Estimated by a model fitted to DFT

Formula, Case, Functional, Binding energy of the complex (energy cost of separating the pair) for neutral pair from neutral constituents [eV]
baddeleyite-type hafnium oxide, Ba–N complex (Ba_Hf–Nᵢ), surrogate HSE, 3.23